A fitted model's guesses for possibly hypothetical materials:

With ML-PBEsol, we obtain for tetragonal Fe₅Ge₅Mn₂ (I-4m2) a shear modulus of 82 GPa.

With ML-r2SCAN+rVV10 with HSE06 band edges, we obtain for Ag(100) (Fm-3m)/SrCO₃(100) (Pnma) (remark: this method failed a lab check) an electron injection barrier of 2.77 eV.